Estimates, from a fitted model

For each compound: ML-estimated modulus of compression [GPa]; ML-estimated maximum zone-centre phonon frequency [cm⁻¹]; ML-estimated total thermal conductivity [W/(cm K)]; ML-estimated formation enthalpy [eV/atom]; ML-estimated Young's modulus [GPa]
CaCr2Se4 | 66, 286, 0.0234, -1.10, 73
NdC3Pd | 123, 1596, 0.162, -0.25, 140
Ba2SrBe13 | 58, 700, 0.162, 0.07, 110
Al2Cr | 110, 372, 0.131, -0.16, 160
Zr0.35Al0.65F3.3 | 87, 718, 0.0480, -3.93, 160
Co3(SbO4)2 | 158, 757, 0.0481, -1.51, 170
Er3GaN | 99, 379, 0.176, -1.08, 170
Al0.39Mo0.61O2 | 205, 850, 0.071, -2.43, 270